ML-r2SCAN+rVV10 with HSE06 band edges predicts that a K (110)/antifluorite-structured Li2O (111) stack has an electron injection barrier of 3.5 eV.